Approximate values from a learned model for real and hypothetical materials (not first-principles results)

We ran ML-HSE06 on the (10-1) surface plane of Cu₂O(SeO₄) (space group #12) (from the bulk band edges) and found that its ionization potential is 8.33 eV.
We ran ML-HSE06 on the (001) surface plane of Ba₂SiTe₂Se₂ (space group #11) (from the bulk band edges) and found that its ionization potential is 4.07 eV.
When the (105) surface plane of K₂MgBr₄ (space group #139) (from the bulk band edges) is calculated with ML-HSE06, the ionization potential is 7.05 eV.
We ran ML-HSE06 on the (11-20) surface of Cs15Sb2As3S20 (space group R3m) (from the bulk band edges) and found that its ionization potential is 4.21 eV.
When the (001) surface plane of NaMg₄As₃ (space group #123) (from the bulk band edges) is calculated with ML-r²SCAN, the ionization potential is 3.58 eV.
We ran ML-HSE06 on the (110) surface of SrCaGe2N4 (space group I-4) (from the bulk band edges) and found that its ionization potential is 4.48 eV.
When the (20-1) surface plane of Ca₂SeO₅ (space group #12) (from the bulk band edges) is calculated with ML-r²SCAN, the ionization potential is 5.77 eV.
When the (10-6) surface plane of Ba₆BiSb₂P (space group #14) (from the bulk band edges) is calculated with ML-r2SCAN+rVV10, the ionization potential is 2.91 eV.
When the (10-1) surface plane of YV₃O₉ (space group #11) (from the bulk band edges) is calculated with ML-r²SCAN, the ionization potential is 8.35 eV.
When the (10-2) surface plane of C₁₄H₁₀Cr₂Br₆ (space group #14) (from the bulk band edges) is calculated with ML-r2SCAN+rVV10, the ionization potential is 4.99 eV.
We ran ML-HSE06 on the (120) surface plane of NaEuAsS₄ (space group #40) (from the bulk band edges) and found that its ionization potential is 5.31 eV.
We ran ML-r²SCAN on the (101) surface of LuGa3O6 (space group I41/acd) (from the bulk band edges) and found that its ionization potential is 6.93 eV.
When the (111) surface of LaAuS2 (space group Pbcm) (from the bulk band edges) is calculated with ML-HSE06, the ionization potential is 5.60 eV.
We ran ML-HSE06 on the (100) surface plane of KNa₂SiF₇ (space group #127) (from the bulk band edges) and found that its ionization potential is 8.33 eV.
When the (110) surface plane of ZrO₂ (space group #137) (from the bulk band edges) is calculated with ML-HSE06, the ionization potential is 7.21 eV.
When the (201) surface of SrScAgSe3 (space group Cmcm) (from the bulk band edges) is calculated with ML-r2SCAN+rVV10, the ionization potential is 4.68 eV.
We ran ML-r²SCAN on the (010) surface plane of ZnBe₂Te₃ (space group #9) (from the bulk band edges) and found that its ionization potential is 5.33 eV.
When the (111) surface of Y2ZrO5 (space group Pnma) (from the bulk band edges) is calculated with ML-r²SCAN, the ionization potential is 6.29 eV.
When the (110) surface plane of Cs₂CS₃ (space group #216) (from the bulk band edges) is calculated with ML-r2SCAN+rVV10, the ionization potential is 4.45 eV.
When the (111) surface plane of Ca₅(SbO₄)₃F (space group #2) (from the bulk band edges) is calculated with ML-HSE06, the ionization potential is 7.03 eV.
We ran ML-r2SCAN+rVV10 on the (100) surface plane of ZnSn(C₂O₄)Sr (space group #14) (from the bulk band edges) and found that its ionization potential is 5.75 eV.
When the (111) surface plane of Sc₂O₃ (space group #60) (from the bulk band edges) is calculated with ML-HSE06, the ionization potential is 7.47 eV.
We ran ML-HSE06 on the (101) surface plane of ordered Cd₀.₅Mg₀.₅Se (space group #122) (from the bulk band edges) and found that its ionization potential is 6.76 eV.
When the (102) surface plane of ordered Ge₀.₂₅Si₀.₇₅ (space group #129) (from the bulk band edges) is calculated with ML-r²SCAN, the ionization potential is 5.04 eV.
When the (010) surface of Zn3BAsS7 (space group Pnma) (from the bulk band edges) is calculated with ML-HSE06, the ionization potential is 6.49 eV.
We ran ML-HSE06 on the (20-21) surface plane of Ba₄Ag₂SnGe₄SeS₄ (space group #152) (from the bulk band edges) and found that its ionization potential is 3.96 eV.
We ran ML-r²SCAN on the (012) surface of Lu3MnO6 (space group P-1) (from the bulk band edges) and found that its ionization potential is 5.32 eV.
We ran ML-HSE06 on the (010) surface plane of MgZn₂Se₃ (space group #44) (from the bulk band edges) and found that its ionization potential is 6.59 eV.
We ran ML-HSE06 on the (115) surface plane of BPH₄ (space group #38) (from the bulk band edges) and found that its ionization potential is 7.36 eV.
When the (0001) surface plane of AlPaVO₆ (space group #149) (from the bulk band edges) is calculated with ML-r²SCAN, the ionization potential is 5.89 eV.
When the (10-12) surface plane of ScGa₃C₃ (space group #194) (from the bulk band edges) is calculated with ML-HSE06, the ionization potential is 4.41 eV.
We ran ML-r²SCAN on the (100) surface of LaPtBi (space group F-43m) (from the bulk band edges) and found that its ionization potential is 3.75 eV.